Cu4NiZnGe2O8 (P2/m) by ML-PBEsol => K0 162 GPa
Ce6RhCr (R-3) by ML-r²SCAN => K0 40.6 GPa
GaNi2Zn (Fm-3m) by ML-r²SCAN => K0 175 GPa
Tb4Al3Si11Ag2Os6 (R3m) by ML-r²SCAN => K0 153 GPa
Rb7Zn7Si7SnSb (P3m1) by ML-r2SCAN+rVV10 => K0 34.7 GPa
Nb5NiZn4 (Fm-3m) by ML-r²SCAN => K0 161 GPa
LaNi2GaN (Cmcm) by ML-r²SCAN => K0 135 GPa
SrPdSn6 (Amm2) by ML-r²SCAN => K0 51.4 GPa